Estimated by a model fitted to DFT

Compound, Case, Method, Migration barrier [eV]
3C-SiC, "V(C)-mediated F(C) diffusion, q = -1", surrogate r²SCAN, 3.76
hexagonal BN, "K hopping between interstitial positions, q = +1", ML-r²SCAN, 0.31
zincblende BAs, "Se hopping between interstitial positions, q = +2", estimated HSE06, 2.09
fluorite-type CaF2, "Zr hopping between interstitial positions, q = +4", ML-predicted HSE06, 2.92